crystal & theory & interface energy per unit area [J m-2] \\
\hline
Ti3Ga on CdS(000-1) & ML-r2SCAN & -1.0 \\
Sm on AlAs(001) & ML-r2SCAN & -2.3 \\
Ta3B4 on GaN(0001) & ML-r2SCAN & 1.2 \\
Ti$_{3}$Ir/InGaAs$_{2}$(110) stack & ML-r2SCAN & 0.1 \\